Estimated by a model fitted to DFT

Q: What does surrogate r2SCAN give for vacancy-assisted Nb on Si sites (with V_Si), q = +1 in Si (Fd-3m) (diamond-cubic)?
A: The migration barrier is 1.89 eV.

Q: What does ML-estimated r2SCAN give for vacancy-assisted As on O sites (with V_O), q = -1 in monoclinic HfO2?
A: The long-range migration barrier is 3.23 eV.

Q: What does ML-estimated r2SCAN give for Hf migration by the vacancy mechanism in BAs (F-43m) (zinc-blende, on B's site, paired with a vacancy of B, charge -2)?
A: The migration barrier is 3.75 eV.

Q: What does estimated HSE06 give for Cr in interstitial configuration in charge state +3 in YF3 (orthorhombic)?
A: The diffusion barrier is 1.86 eV.